Estimated by a model fitted to DFT

crystal, system, method, "binding energy of the complex ((Cu_Hf–Nb_Hf)′′ formed from Cu_Hf′′′ + Nb_Hf•, positive means attraction) [eV]"
monoclinic HfO2, Cu on the Hf site next to Nb on the Hf site, ML-HSE06, 1.07